Machine-learning estimates, not calculations

Hf0.5Zr0.5O2 in hafnia's polar orthorhombic form, with Hf and Zr in alternate (001) planes, Cr_i-N_i complex by surrogate HSE06 (remark: shallow levels aren't counted) -> thermodynamic charge transition level (+6/+5) from the valence band 0.79 eV
2H-MoS2, nearest-neighbor pair of interstitial N and Cu at a Mo site by ML-predicted HSE06 (remark: shallow levels aren't counted) -> location of ε(-1/-2) above the valence band edge 0.9 eV
orthorhombic Si2N2O, Ta_Si-V_O complex by ML-predicted HSE06 (remark: shallow levels aren't counted) -> +3/+1 level relative to the VBM 0.41 eV
Ge-I, C_Ge-Sb_Ge complex by ML-HSE06 (remark: shallow levels aren't counted) -> 0/-1 thermodynamic level (from VBM) 0.67 eV
monoclinic HfO2 (space group P21/c), Lu_Hf-O_Hf pair by ML-predicted HSE06 (remark: shallow levels aren't counted) -> ε(+1/0) referenced to the valence band edge 1.13 eV
4H-SiC, one Ge atom in place of a host Si atom as a nearest neighbour of a single Ge atom replacing C by estimated HSE06 (remark: shallow levels aren't counted) -> +1/0 ionization level above the VBM 0.37 eV
monoclinic Ga2O3, F_i-O_i pair by ML-predicted HSE06 (remark: shallow levels aren't counted) -> energy of the +2/+1 transition above the valence band top 0.2 eV
hafnon, HfSiO4, nearest-neighbor pair of Zr on the Si site and a C atom occupying an O site by ML-HSE06 (remark: shallow levels aren't counted) -> ε(+6/+4) above the valence band maximum 1.73 eV
diamond cubic Si, tellurium substituting for silicon paired with a cobalt interstitial by estimated HSE06 (remark: shallow levels aren't counted) -> +1/0 ionization level above the VBM 1.1 eV
beta-Si3N4, vacant Si site paired with a K_i interstitial by ML-estimated HSE06 (remark: shallow levels aren't counted) -> 0/-1 level relative to the VBM 1.03 eV
zircon, ZrSiO4, nearest-neighbour configuration of H at an interstitial site and In at a site normally held by Zr by ML-HSE06 (remark: shallow levels aren't counted) -> ε(0/-2) − E_V 5.18 eV
wurtzite ZnO (space group P63mc), nearest-neighbour configuration of substitutional Cu on the Zn site and a single Cu interstitial by estimated HSE06 (remark: shallow levels aren't counted) -> +1/0 ionization level above the VBM 1.82 eV